Machine-learning estimates, not calculations

ML-r²SCAN+rVV10 run on rhombohedral LiPb (11-20) deposited on hexagonal Ti5Si3 (10-11) finished: interfacial work of separation = 1.89 J m-2